* Mg2ZrRh2 (Cmmm): ML-r2SCAN formation energy per atom -0.61 eV atom⁻¹